Estimates from a network trained on simulations for known or invented materials (not calculations).

When palmierite (potassium lead sulfate) is calculated with ML-r2SCAN, the shear modulus μ is 22.9 GPa.
When Sr3Co3O8 (space group Cm) is calculated with ML-r²SCAN+U, the valence-band hole effective mass is 3.7 mₑ.
When amorphous Bi$_{0.9}$Nb$_{0.1}$O$_{1.6}$ is calculated with ML-r²SCAN+rVV10 (remark: a learned potential made the glass), the energy of formation ΔE$_f$ is -1.51 eV/atom.
When triclinic C$_9$H$_{12}$Cl$_2$N$_4$ (space group #2) is calculated with ML-r²SCAN+rVV10, the ΔH$_f$ is -0.14 eV/atom.